# A fitted model's guesses for possibly hypothetical materials

Task: estimate the ML-r²SCAN result for an isolated Co solute atom in fcc Cu.
Answer: ΔH_sol (elemental solute reference) 0.53 eV